Estimates, from a fitted model

Each compound, then its ML-estimated lattice thermal conductivity κ_L [W/(m K)]
NaFe2Se2 = 2.03
Na3AlAs2 = 1.23
SrZn2Bi2 [P-3m1] = 1.77
Pr0.9Fe3.76Co0.24Sb12 = 1.23
trigonal Bi2PSe3 [P-3m1] = 0.426
ZnSnSb1.99P0.01 = 4.40
Ce0.8918Pr0.0182Fe4Sb11.97 = 1.51
InAsTe3 = 0.464
FeSi3 [P42/mnm] = 8.6
CoSi3 = 11.4
YbZn2Bi2 = 2.15
Cu2AsTe2 = 1.70
V2CdGaBi2Sb4 = 1.40
Rb9La2Mn3P7 = 1.00
PrNi4P2 = 4.65
Ca5In2P6 [Pbam] = 2.36